Estimates from a network trained on simulations for materials that may not exist (not calculations).

[ML-r2SCAN meta-GGA] Ba3Rh7Zn8 (P-62m), (11-20) surface plane: E_surf = 1.07 J/m²
[ML-r2SCAN+rVV10] Re(0001) on WSi2(001) (molybdenum disilicide structure) (remark: this method failed a lab check): ideal work of separation (W_sep) = 4.69 J/m²